Rough figures, taken from calculations and perturbed at random.

Within approximate r²SCAN, the (0/-) charge transition level above the VBM for Be on B's site next to a vacancy of B in h-BN (P63/mmc) (remark: Be_B–v_B(0) can rearrange into a lower defect; Be_B–v_B(0) has rearranged away from the named sites; Be_B–v_B can rearrange into a lower defect) comes to about 1.2 eV.
The approximate r²SCAN value of the (-/2-) charge transition level above the VBM for Si incorporated on the Hf sublattice (Si$_\text{Hf}$) in polar orthorhombic hafnia (Pca2$_1$, no. 29) is about 4.6 eV.
The entry for W on Hf's site next to interstitial O in monoclinic HfO2 (P21/c) (remark: W_Hf–O_i(+2) is lower with its parts further apart) records the approximate PBE0 (2+/0) charge transition level above the VBM as about 1.9 eV.
Note that the approximate r²SCAN (+/0) charge transition level above the VBM for a C–C defect pair (C$_\text{N}$–C$_\text{N}$) in zinc-blende boron nitride is 0.2 eV.
Applied to an O–vacancy defect pair (O$_\text{F}$–V$_\text{Ca}$) in cubic calcium fluoride (remark: O_F–v_Ca(-3) may not be converged; O_F–v_Ca can rearrange into a lower defect), approximate PBE0 gives the (2-/3-) charge transition level above the VBM as 6.32 eV.
According to approximate HSE06, the (-/2-) charge transition level above the VBM for a Ge–O defect pair (Ge$_\text{C}$–O$_\text{C}$) in cubic diamond (carbon) equals 4.72 eV.
Using approximate r²SCAN, we find that the (+/0) charge transition level above the VBM for B on Si's site next to Si on N's site in β-Si3N4 (P63/m) (remark: B_Si–Si_N(0) can rearrange into a lower defect; B_Si–Si_N can rearrange into a lower defect) is about 0.6 eV.
The approximate r²SCAN value of the (+/0) charge transition level above the VBM for Ca on Ga's site next to Zn on Ga's site in beta-Ga2O3 (C2/m) (remark: the host may rearrange around Ca_Ga–Zn_Ga(+1)) is -0.11 eV.
Density functional theory with approximate r²SCAN puts the (+/0) charge transition level above the VBM for an Au–H defect pair (Au$_\text{Si}$–H$_\text{i}$) in diamond cubic silicon (Fd-3m, no. 227) at 0.22 eV.
